formula	symmetry	theory	result
Ba1 Pd1 Y1	R-3c	ML-r²SCAN+rVV10	ħω_p 2.53 eV
Ca8 La1 Pt6	R-3	ML-r²SCAN+rVV10	ħω_p 2.57 eV
Ni9 Ta2 Zn1	P4/mmm	ML-r2SCAN	ħω_p 2.06 eV
Au3 Cu12 Ga1	P4/mmm	ML-r2SCAN	ħω_p 7.36 eV
Pt4 Zn3 Zr2	C2/m	ML-r²SCAN, from the Fermi surface	⟨ħω_p⟩ 3.74 eV
Se1 Te1 Y1	Immm	ML-r2SCAN	ħω_p 3.92 eV
Pt2SnSb3	Pm	ML-r2SCAN	ħω_p 3.82 eV
Hf2 O4 Si3 Ti9	F-43m	ML-r2SCAN	ħω_p 1.44 eV